All results below come from a machine-learned surrogate that estimates what the named method would give; none is a calculation or measurement. Some random noise has been added.

In the case of Ag(111) deposited over 11.9 H atoms per square nanometre on rutile-type SnO2(100) (remark: this method failed a lab check: a work of adhesion's change between two substrates), the work of separation (relaxed separated slabs minus the joined interface, per unit area, with the impurity on its preferred side) from ML-estimated r2SCAN+rVV10 is about 0.3 J/m2.
Density functional theory with ML-estimated r2SCAN puts the work of separation (relaxed separated slabs minus the joined interface, per unit area, with the impurity on its preferred side) for Nb(110) on TiAl-ended antiperovskite-type Ti3AlN(111) with 1.3e15 atoms/cm² of Cl between them (remark: not checked against measurements) at about 1.98 J/m².
We consider Rh(001) on quartz-type SiO2(0001) with 7.8e14 C atoms per square centimetre between them (remark: this method failed a lab check: a work of adhesion's change between two substrates), for which the ML-estimated r2SCAN+rVV10 relaxed adhesion energy (work per area to split the interface, minimized over which surface keeps the impurity) is 0.4 J/m2.
This section concerns the interface between CuAu(101) and HfO2(101) (tetragonal zirconia structure) containing 3.3 C atoms per square nanometre (remark: not checked against measurements), whose interfacial work of separation (both surfaces relaxed, impurity retained by the one that binds it more strongly) in ML-estimated r2SCAN is 0.6 J/m2.
Estimated separation energy per unit area (after relaxation, impurity kept on the side that minimizes the energy) for Ru(0001) bonded to MgO(110) (rock salt structure) with 1.0e15 B atoms per square centimetre in between (remark: not checked against measurements) (ML-estimated r2SCAN): about 3.1 J/m2.
In this work, the impurity-modified work of separation for Sb(0001)/YB6(111) (calcium hexaboride structure) with 3.5 atoms of S per square nanometre between film and substrate (remark: this method has passed no lab check, and failed one on pairs that react) at the ML-estimated r2SCAN+rVV10 level is 0.44 J/m².
The ML-estimated r2SCAN data give the relaxed work of separation (impurity left on the energetically preferred surface) for Mg(0001) on anti-rutile-type Ti2N(111) with 1.1e15 Zr atoms per square centimetre between them (remark: not checked against measurements) as about 2.05 J/m2.
Estimated relaxed separation energy per unit area for the Rh(001)/tetragonal zirconia-type HfO2(101) junction incorporating 1/2 ML of S (remark: this method failed a lab check: a work of adhesion's change between two substrates) (ML-estimated r2SCAN+rVV10): about 0.43 J/m2.
The entry for Pt3Sn(111)/MgF2(101) (rutile structure) with Cl at an areal density of 8.9 nm^-2 between film and substrate (remark: not checked against measurements) records the ML-estimated r2SCAN impurity-modified work of separation as about 0.1 J/m².
